The following values are all machine-learning estimates of the named functional's results, rather than calculations or measurements. Some random noise has been added.

The predicted binding energy (isolated defects minus complex) for neutral defects for a defect pair of a substitutional C dopant and a substitutional Ru dopant in diamond-cubic Ge, using ML-estimated HSE06, is about 0.7 eV.
The entry for a vacancy decorated with one S and three B on adjacent substitutional sites in Ge (remark: all defects neutral) records the ML-estimated HSE06 total cluster binding energy as about 2.7 eV.
With ML-estimated HSE06, the sequential binding energy (energy with which the preformed neutral cluster holds one further neutral interstitial) for the B_i defect added to a vacant site bordered by three Be in substitutional positions in diamond-cubic Ge is 3.3 eV.
Evaluating the interstitial-to-cluster binding energy for the complex formed when an extra Nb atom between lattice sites joins a vacancy with one Zn on neighbouring lattice sites in silicon-I (remark: all defects neutral) with ML-estimated HSE06 gives 2.9 eV.
Evaluating the Eb (> 0 is attractive) for neutral defects for Cl on Si's site next to interstitial H in diamond cubic Si (Fd-3m) with ML-estimated HSE06 gives 1.90 eV.
Method: ML-estimated HSE06; property: interstitial trapping energy; structure: the Ti interstitial held at the dopant-decorated vacancy Ge3V in diamond cubic silicon (Fd-3m) (remark: all defects neutral); value: 3.04 eV.
Applied to the InAl2V complex in diamond-cubic germanium (Fd-3m) (remark: all defects neutral), ML-estimated HSE06 gives the overall binding energy as 2.3 eV.
According to ML-estimated HSE06, the attachment energy (one extra neutral interstitial joining a neutral cluster, positive if bound) for the complex formed when Hf at an interstitial site joins a complex of one vacancy and one As on adjoining lattice sites in germanium equals 2.9 eV.
ML-estimated HSE06 | the As_Ge–V_Si pair in zincblende Si0.5Ge0.5 (#216, ordered alloy) | binding energy (isolated defects minus complex) for neutral pair from neutral constituents | 1.6 eV
